# Output of a DFT surrogate for known or invented materials

Within ML-r2SCAN+rVV10, C₈H₁₄O₈ (P-1) is found to have a shear modulus of elasticity of 9.7 GPa.
Within ML-r2SCAN+rVV10, GdICl (P6₃mc) is found to have a shear modulus of elasticity of 13.0 GPa.
Co₅CrNb₅AsP₄ (Pnma) was studied in ML-r2SCAN+rVV10, where its shear modulus of elasticity equals 129 GPa.
Pt₈PdFe₁₈Ga₂V₆ (P-31m) was studied in ML-DFT-r2SCAN, where its shear modulus of elasticity equals 69 GPa.
Ca2Zr2MnZnSi3Ir4 (P-1) was studied in ML-DFT-r2SCAN, where its shear modulus of elasticity equals 60 GPa.
Within ML-DFT-r2SCAN, HfPbNa₂F₈ (Pmn2₁) is found to have a shear modulus of elasticity of 23.9 GPa.
Within ML-DFT-r2SCAN, SnSr₂O₄ (I4/mmm) is found to have a shear modulus of elasticity of 70 GPa.
Tb2SiB2O8 (Pbcn) was studied in ML-DFT-r2SCAN, where its shear modulus of elasticity equals 90 GPa.
Sr₂SiSb₄ (I-42d) was studied in ML-DFT-r2SCAN, where its shear modulus of elasticity equals 14.7 GPa.
Ta₃In₂Cl₉ (C2/m) was studied in ML-r2SCAN+rVV10, where its shear modulus of elasticity equals 8.4 GPa.
Within ML-DFT-r2SCAN, Sr2MnRh2 (Imm2) is found to have a shear modulus of elasticity of 26.4 GPa.
Zn3GaTmSe6 (R3) was studied in ML-DFT-r2SCAN, where its shear modulus of elasticity equals 25.0 GPa.
Within ML-DFT-r2SCAN, TaYGe₄ (Amm2) is found to have a shear modulus of elasticity of 72 GPa.
Within ML-DFT-r2SCAN, Ni₈FeGa₃Al₄ (P4/mmm) is found to have a shear modulus of elasticity of 62 GPa.
Within ML-DFT-r2SCAN, GaIn₆Mg₅ (Immm) is found to have a shear modulus of elasticity of 15.1 GPa.
ordered In₀.₅Al₀.₅Cl₃ (C2) was studied in ML-r2SCAN+rVV10, where its shear modulus of elasticity equals 12.0 GPa.